| Crystal | Symmetry | Theory | Remark | Net magnetic moment [μB/atom] |
|---|---|---|---|---|
| CdCsCl3 | P-1, #2 | ML-r2SCAN+rVV10 | - | 0.000 |
| SnTaHo6NO | Fmm2, #42 | ML-DFT (PBEsol) | 4f moments left out | 0.000 |
| IrNi4CoSr12 | P-6m2, #187 | ML-r2SCAN meta-GGA | - | 0.003 |
| NbCa4Cs6SbO12 | P6_3/mmc, #194 | ML-r2SCAN meta-GGA | - | 0.000 |